Predictions of a model fitted to DFT for possibly hypothetical materials (not calculations):

| Crystal | Symmetry | Case | Method | Remark | Result |
|---|---|---|---|---|---|
| amorphous Hf54Si35Sr11 oxynitride with 15% N | - | - | ML-r2SCAN | a learned potential made the glass | static dielectric constant 13 |
| amorphous NbC (atomic ratio Nb:C = 95:5, ρ = 2.368 g/cm³) | - | - | ML-r2SCAN | a learned potential made the glass | static dielectric constant 17 |
| Ta2Se/diamond (110) metal-semiconductor junction | - | - | ML-r2SCAN with HSE06 band edges | this method failed a lab check | electron Schottky barrier 4.0 eV |
| K2SiP2 | Ibam, #72 | - | ML-HSE06 | - | electronic part of the relative permittivity (εel) 5.0 |
| amorphous FeNiBC (atomic ratio Fe:Ni:B:C = 37:35:20:8) | - | - | ML-r2SCAN | a learned potential made the glass | density 7.6 g/cc |
| platinum (001) on Mg-ended cubic perovskite-structured potassium magnesium fluoride (001) | - | - | ML-r2SCAN+rVV10 | this method failed a lab check | ideal work of separation (W_sep) 0.6 J/m² |
| sodium antimonate | P-31c, #163 | - | ML-HSE06 | - | predicted electronic band gap 4.6 eV |
| Ba2CrUO6 | Fm-3m, #225 | (100) face | ML-r2SCAN+U | - | ionization energy 2.8 eV |
| CaMgAlPN4 | P31, #144 | - | ML-r2SCAN | without LO-TO splitting | top zone-centre optical mode 1008 cm^-1 |
| Pd5AlSi | P4/mmm | - | ML-r2SCAN | - | plasma frequency ωp 5.1 eV |
| amorphous Nb20La8.9Pb3.9O67.2 | - | - | ML-r2SCAN+rVV10 | a learned potential made the glass | Young's modulus (Y) 66 GPa |
| Ba3Te8SeO16F12 | Pm, #6 | - | ML-vdW-DF-cx | - | predicted electronic band gap 3.0 eV |
| La2CdRhO6 | P21/c | (001) surface | ML-r2SCAN | - | workfunction 3.8 eV |
| SrFe2N2 | Pmmn | - | ML-r2SCAN | - | heat of formation -0.5 eV per atom |
| Sc7SiS5 | Cmcm, #63 | - | ML-HSE06 | - | predicted electronic band gap 0.0 eV |
| Ga4O2(PrO4)(PrO3) | I41/a, #88 | - | ML-r2SCAN | - | bulk modulus K 153 GPa |
| Zr15In14Si21Te8Se | Amm2 | - | ML-r2SCAN+rVV10 | - | heat of formation -0.6 eV per atom |
| Ta2Se on SiGe(110) | - | - | ML-r2SCAN | - | interfacial energy 0.5 J/m² |
| amorphous Si28.8Sr3.6Pb3.2O64.4 | - | - | ML-r2SCAN+rVV10 | a learned potential made the glass | per-atom formation energy -2.9 eV per atom |
| NbNiPdZn | F-43m | - | ML-r2SCAN | - | shear modulus μ 32 GPa |
| In2GaGeS3 | P-3m1, #164 | - | ML-HSE06+D3 | - | heat of formation -0.5 eV per atom |
| Au3Os/silica | - | - | ML-r2SCAN | a learned potential made the glass | unrelaxed interfacial separation energy per unit area 0.1 J/m² |
| amorphous Si16.8W10.2Ti3O70.1 | - | - | ML-r2SCAN+rVV10 | a learned potential made the glass | density 3.6 g/cc |
| Mg2Y on InP(110) | - | - | ML-r2SCAN | - | interfacial energy -1.4 J/m² |